Q: What does ML-r²SCAN give for an isolated Cr solute atom in Pd (space group P63/mmc)?
A: The enthalpy of dissolution of the solute from its elemental form is -0.61 eV.

Task: estimate the ML-r²SCAN result for an isolated Cu solute atom in P (space group I41/amd).
Answer: enthalpy of dissolution of the solute from its elemental form 0.26 eV

Q: What does ML-r²SCAN give for an isolated Ni solute atom in Zr (space group Im-3m)?
A: The enthalpy of dissolution of the solute from its elemental form is 0.33 eV.

Q: What does ML-r²SCAN give for an isolated Ca solute atom in fcc Co?
A: The enthalpy of dissolution of the solute from its elemental form is 2.80 eV.

Q: What does ML-r²SCAN+rVV10 give for a dilute Se solute in Pt (space group P63/mmc)?
A: The enthalpy of dissolution of the solute from its elemental form is 1.18 eV.

Q: What does ML-r²SCAN give for an isolated Rh solute atom in Ag?
A: The enthalpy of dissolution of the solute from its elemental form is 0.75 eV.

Q: What does ML-r²SCAN+rVV10 give for a dilute Al solute in C (space group P63/mmc)?
A: The enthalpy of dissolution of the solute from its elemental form is 6.03 eV.

Q: What does ML-r²SCAN give for an isolated Mg solute atom in bcc Ta?
A: The enthalpy of dissolution of the solute from its elemental form is 1.17 eV.

Task: estimate the ML-r²SCAN result for a dilute Pd solute in Ni (space group P63/mmc).
Answer: enthalpy of dissolution of the solute from its elemental form 0.26 eV

Task: estimate the ML-r²SCAN result for an isolated Se solute atom in bcc Ca.
Answer: enthalpy of dissolution of the solute from its elemental form -2.72 eV

Task: estimate the ML-r²SCAN result for a dilute Zn solute in W (space group Im-3m).
Answer: enthalpy of dissolution of the solute from its elemental form 1.23 eV

Q: What does ML-r²SCAN give for an isolated Zr solute atom in Cu?
A: The enthalpy of dissolution of the solute from its elemental form is 0.72 eV.

Q: What does ML-r²SCAN+rVV10 give for an isolated Ta solute atom in Sb (space group R-3m)?
A: The enthalpy of dissolution of the solute from its elemental form is 2.27 eV.

Task: estimate the ML-r²SCAN result for an isolated Ca solute atom in Mn (space group P63/mmc).
Answer: enthalpy of dissolution of the solute from its elemental form 1.68 eV